According to ML-r2SCAN, Pd6AuSn2 (C2/m) has an interband ε2 (0.5 eV) of 68.

At the ML-r2SCAN level, ScCd2In3Sb2O13 (P-1) shows an estimated least direct gap of 2.0 eV.

At the ML-r2SCAN+rVV10 level, hexagonal barium palladium gold phosphide Ba2PdAuP2 (P-6m2) shows a resistivity times mean free path of 34 ×10⁻¹⁶ Ω m².

According to ML-r2SCAN, tetragonal La2MgGe3Si4 (P-4m2) has an interband ε2 (1.25 eV) of 34.

According to ML-r2SCAN, hexagonal La6Nb2Sb2Mo12Pd (P-62m) has a colour CIELAB (L*) of 80.

According to ML-r2SCAN+rVV10, tetragonal europium scandium antimonide EuScSb (I4/mmm) has a formation energy with spin-orbit coupling of -1.1 eV/atom.

At the ML-r2SCAN+rVV10 level, a TiSe2 (0001) (P-3m1)/RhSi (110) (P2_13) stack shows a contact potential of 0.4 eV.

According to ML-r2SCAN, N3HfSn (P21/m) has a volume of 14 Å³/atom.

According to ML-r2SCAN, orthorhombic Ca-Ni-Cu compound CaNi2Cu3 (Cmmm) has an interband ε2 (0.75 eV) of 40.

According to ML-r2SCAN, monoclinic yttrium scandium fluoride YScF6 (C2) has a magnetic moment of 0.00 μB/atom.

At the ML-r2SCAN level, orthorhombic scandium copper silicide Sc3Cu4Si4 (Immm) shows a width of hyperbolic range of 0.00 eV.

At the ML-HSE06 level, triclinic SrAu2SiS4 (P-1) shows a birefringence of 0.27.